1. Gd3BiO3(100)/MoO3(100) stack: ML-r2SCAN+rVV10 (remark: this method failed a lab check) work of separation 1.8 J m-2
2. Pnnm InS(010) on Pnma SrV2O6(001): ML-r2SCAN+rVV10 (remark: this method failed a lab check) work of separation 0.7 J m-2
3. Fm-3m CoSi2(111) on Fm-3m LaTe(100): ML-r2SCAN+rVV10 (remark: this method failed a lab check) work of separation 1.8 J m-2
4. Pm-3m Sc3InN(110) on Pnma NiGe(001): ML-r2SCAN+rVV10 (remark: this method failed a lab check) work of separation 2.7 J m-2
5. CaGa2As2(10-14)/Ba5Sb4(100) stack: ML-r2SCAN+rVV10 (remark: this method failed a lab check) work of separation 0.9 J m-2
6. I-42d SiO2(101) on I-42m NiSi3P4(100), fit 2: ML-r2SCAN+rVV10 (remark: this method failed a lab check) work of separation 1.8 J m-2
7. Ag2O(110)/Hf3AlN(010) stack: ML-r2SCAN+rVV10 (remark: this method failed a lab check) work of separation 5.8 J m-2
8. PtCoO2(0001)/BAsO4(100) stack: ML-r2SCAN+rVV10 (remark: this method failed a lab check) work of separation 2.5 J m-2
9. InP(100)/BaMg2Bi2(0001) stack: ML-r2SCAN+rVV10 (remark: this method failed a lab check) work of separation 1.1 J m-2
10. VN(100)/HoN(100) stack: ML-r2SCAN+rVV10 (remark: this method failed a lab check) work of separation 1.1 J m-2
11. CaO(100)/Cu(110) stack, lattice match 3: ML-r2SCAN+rVV10 (remark: this method failed a lab check) work of separation 1.2 J m-2
12. 6H SiC(0001)B/ZnSnAs2(110) stack: ML-r2SCAN+rVV10 (remark: this method failed a lab check) work of separation 2.1 J m-2